# A fitted model's guesses for real and hypothetical materials

| Compound | Symmetry | Case | Functional | Remark | Result |
|---|---|---|---|---|---|
| cubic Sn2Sb2O7 | Fd-3m, No. 227 | Sn and Sb on each other's sites, charge: 0 | ML-r²SCAN | - | close anti-site pair energy 0.77 eV |
| AuSb2/O-terminated diamond (001) | - | - | ML-r2SCAN with HSE06 band edges | this method failed a lab check | Φ_Bn 2.78 eV |
| orthorhombic HfMoO4 (hafnium molybdenum oxide) | Pnna, No. 52 | (210) surface plane, from the bulk band edges | ML-HSE06 | - | ionization energy 5.68 eV |
| face-centered cubic Rh (110) contact on orthorhombic perovskite KNbO3 (010) | - | - | ML-r2SCAN+rVV10 with HSE06 band edges | this method failed a lab check | Φ_Bn 0.07 eV |
| C2/c SnNb2O6(100) on R3c LiNbO3(11-20) | - | - | ML-r2SCAN+rVV10 with HSE06 band edges | - | valence-band offset (SnNb2O6 minus LiNbO3) 2.79 eV |
| rhombohedral La3ZnN (lanthanum zinc nitride) | R-3c, No. 167 | neutral Zn vacancy defect, at the Zn-rich extreme | ML-r²SCAN | - | defect formation energy 1.57 eV |
| monoclinic Pr3Si2S8I (101) surface | C2/c, No. 15 | - | ML-r2SCAN+rVV10 | - | surface energy γ 0.55 J/m² |
| L12 TmIn3 (111) contact on hexagonal AlN (10-10) | - | - | ML-r2SCAN+rVV10 with HSE06 band edges | this method failed a lab check; 4f levels left out | Φ_Bn 2.55 eV |
| Ba4Ca4SnGeAs8 | P42/nmc | - | ML-r2SCAN+rVV10 | - | average electron effective mass 0.35 m_e |
| amorphous Sb89Si11 oxide | - | - | ML-r2SCAN+rVV10 | a learned potential made the glass | mass per unit volume 5.33 g/cc |
| monoclinic Mn4NbHf4 intermetallic | C2/m, No. 12 | - | ML-PBEsol | - | room-temperature resistivity 117 μΩ cm |
| triclinic PdSe2I6 | P-1, No. 2 | - | ML-r2SCAN+rVV10 | - | average electron effective mass 0.91 m_e |